Machine-learning estimates, not calculations

formula & method & work of separation [J/m²] \\
\hline
R-3m HgIn(01-12) on I4/mcm Ta2Si(211) & estimated r2SCAN+rVV10 & 2.05 \\